crystal, space group, case, theory, result
BAsO4, I-4, -, ML-r2SCAN, effective e33 along the optimum direction 0.38 C m⁻²
NiV₅Si₂, "P4̄m2, tetragonal", "Vac_Si⁰ defect, Si-rich", ML-r2SCAN, ΔM_net 0.00 μ_B
Ti₂Mn₃Li₅O₁₀, "P1̄, triclinic", -, ML-r2SCAN+U, highest magnetic moment on any atom 4.1 μ_B
RhFeBaO₆, "P312, trigonal", -, ML-r2SCAN+U, separation between the lowest conduction band and the next one of the same spin 0.06 eV